# Output of a DFT surrogate for known or invented materials (not simulated directly)

ML-HSE06 on a learned potential's paths run on CaZnS2 [Pna21], Ca migration by the vacancy mechanism, charge: 1, path: the easiest finished: migration barrier = 0.6 eV
ML-r²SCAN run on K2CdTe2 [Ibam] finished: shear modulus = 7 GPa
ML-GGA-PBEsol run on Zr5Ga6 [Cmmm], (1 0 0) slab finished: surface energy = 1.8 J/m²
ML-r²SCAN run on Li6O2Te [Fd-3m], (3 1 1) slab finished: surface energy = 0.7 J/m²
ML-r²SCAN run on Pd3CuIn2 [P4/mmm] finished: estimated band gap = 0.0 eV
ML-RPBE run on Cr4Ga4AgPt4Au6 [I4/mmm], (3 0 1) slab finished: adsorption energy of C by RPBE = 3.1 eV
ML-r²SCAN run on amorphous La72Si28 oxide (remark: a learned potential made the glass) finished: estimated gap with tail states = 4.2 eV
ML-r2SCAN+rVV10 run on LaLi5Te4 [Immm] finished: formation energy = -1.3 eV per atom
ML-r2SCAN+rVV10 run on SbTe3 [P4/mmm] finished: formation energy = 0.0 eV per atom
ML-r2SCAN+rVV10 run on Pr2Rh3Si [Pmm2] finished: formation energy = -0.9 eV per atom
ML-r2SCAN+rVV10 run on ZnO(10−10) (wurtzite type) with a Sb(0001) overlayer (remark: this method failed a lab check) finished: work of separation = 0.6 J/m²
ML-r²SCAN run on Mg4AlZnCuNi [P2/m] finished: shear modulus = 40 GPa
ML-HSE06, on the structure from r2SCAN+U run on TaMoO4 [I41md] finished: electronic permittivity = 6.4
ML-r²SCAN run on Y4Ag6MnS10 [P-1] finished: formation energy = -1.3 eV per atom
ML-r2SCAN with HSE06's shift run on amorphous Sb51Nb25Sn24 oxide (remark: a learned potential made the glass; this method failed a lab check) finished: estimated Tauc gap = 3.5 eV
ML-r2SCAN+rVV10 run on Fm-3m Cs2TeBr6(100) on top of Pnma Ca2Sn(001) (remark: this method failed a lab check) finished: work of separation = 0.6 J/m²
ML-r²SCAN run on La2Nb8Al10Zn17 [C2/m] finished: bulk modulus = 122 GPa
ML-r2SCAN+rVV10 with HSE06 band edges run on P-6m2 MoP(10-11)/R-3m CuInO2(01-12) stack (remark: this method failed a lab check) finished: electron barrier = 0.4 eV
ML-r2SCAN+rVV10 run on a-Ta-Nb-Hf-O (cation ratio Ta:Nb:Hf = 59:22:19) (remark: a learned potential made the glass) finished: formation energy = -3.1 eV/atom
ML-r²SCAN run on ScIn2Ni [P4/mmm], neutral vacancy on the In sublattice, In-rich finished: formation energy = 1.1 eV
ML-r²SCAN run on HfAl3Ga3Ge3 [Pmma] finished: estimated band gap = 0.0 eV
ML-r2SCAN with HSE06 band edges run on AlN(10-10)/WC interface (remark: this method failed a lab check) finished: electron barrier = 2.7 eV
ML-r²SCAN run on BaNiAl4 [Fmmm] finished: bulk modulus = 59 GPa
ML-r2SCAN+rVV10 run on Tl5Se2Cl [I4/mcm], (0 0 1) slab, from the bulk band edges finished: ionization potential = 4.1 eV